Estimated by a model fitted to DFT

At the ML-estimated HSE06 level, S substituting for N adjacent to Mn occupying one Ga site in wurtzite GaN (remark: shallow levels aren't counted) shows a ε(+1/0) measured down from the conduction band edge of 1.98 eV.

At the surrogate HSE06 level, Li substituting for Al in the first coordination shell of the La_Al substitutional defect in alpha-Al2O3 (R-3c) (remark: shallow levels aren't counted) shows a charge transition level (0/-1) below the conduction band minimum of 6.4 eV.

According to estimated HSE06, P substituting for O next to Sn on the Hf site in HfO2 (Pca21) (remark: shallow levels aren't counted) has a +5/+3 transition level relative to the CBM (downward) of 4.13 eV.

At the ML-estimated DFT-HSE06 level, a vanadium interstitial adjacent to a H interstitial in rutile GeO2 (P42/mnm) (remark: shallow levels aren't counted) shows a transition level below conduction band (+2/+1) of 0.69 eV.